# Values estimated by a neural network for real and hypothetical materials

With ML-DFT-HSE06, we obtain for MgVSiO5 [Cc] a predicted band gap of 2.9 eV.
With ML-DFT-HSE06, we obtain for GaZrB4C16N16 [P-3m1] a predicted band gap of 0.8 eV.
Calculations on NaTmZrSe4 [P2/c] with ML-DFT-HSE06 (remark: 4f levels left out) yield a predicted band gap of 1.8 eV.
With ML-DFT-HSE06, we obtain for TbSCl [P21/c] (remark: 4f levels left out) a predicted band gap of 3.7 eV.
With ML-DFT-HSE06, we obtain for CaTiF6 [C2/m] a predicted band gap of 7.0 eV.
With ML-DFT-HSE06, we obtain for KBaNpPb3O8 [P1] a predicted band gap of 2.3 eV.
Calculations on Ge2N [P-1] with ML-HSE06+D3 yield a predicted band gap of 0.2 eV.
Calculations on Ca2InGa2Si3Se12F [P21/m] with ML-G0W0 with spin-orbit coupling yield a predicted band gap of 3.1 eV.